* Cs5H2F3 [C2/m]: ML-r2SCAN electronic permittivity 2.51
* La6CrWO15 [R-3]: ML-HSE06 electronic permittivity 4.79
* Sr2SnO3F4 [P42/nmc]: ML-r²SCAN and r²SCAN+rVV10 electronic permittivity 2.55
* K2Pt(SeO4)2 [P63cm]: ML-r2SCAN electronic permittivity 3.05
* Ca5Ag2N4 [P4/ncc]: ML-HSE06 electronic permittivity 5.95
* AcPaMo2O8 [I-4]: ML-HSE06 electronic permittivity 5.24
* AmHCl [P4/nmm]: ML-HSE06 electronic permittivity 5.22
* Hf(BH4)2F2 [Fmm2]: ML-HSE06 electronic permittivity 2.58
* RbLi2(OH)3 [P2_1/m]: ML-HSE06 electronic permittivity 2.36
* Cu2HfO3 [Immm]: ML-r2SCAN electronic permittivity 5.88
* KSb(CrO4)F2 [Pna2_1]: ML-r2SCAN electronic permittivity 3.34
* K8NaAg7Bi8Cl40 [C2]: ML-r2SCAN electronic permittivity by r2SCAN 3.48
* GaIn5P6 [P31m]: ML-r2SCAN electronic permittivity by r2SCAN 9.5
* BaNd2Mo4O16 [P4_22_12]: ML-HSE06 electronic permittivity 3.40
* Li6FeCo3TeCl19 [P2_1/c]: ML-HSE06 electronic permittivity 3.69
* Tl2CdSiSe4 [I-42m]: ML-r2SCAN electronic permittivity by r2SCAN 7.97
* Ga16Sn7ReO32 [Cm]: ML-r2SCAN electronic permittivity 4.28
* YSnF7 [P2_1/c]: ML-HSE06 electronic permittivity 2.13
* barium disilicate [Im-3]: ML-r2SCAN electronic permittivity by r2SCAN 2.73
* Gd2CdSe4 [Fd-3m]: ML-HSE06 electronic permittivity 6.25
* SrP2F12 [P-1]: ML-r²SCAN and r²SCAN+rVV10 electronic permittivity 1.97
* Sr4Li7CuGe4S16 [P2_1/m]: ML-r²SCAN and r²SCAN+rVV10 electronic permittivity 4.82
* NiUO4 [I4_1md]: ML-r²SCAN+U electronic permittivity 5.54
* Sc3InSe6 [R3]: ML-r2SCAN electronic permittivity 9.3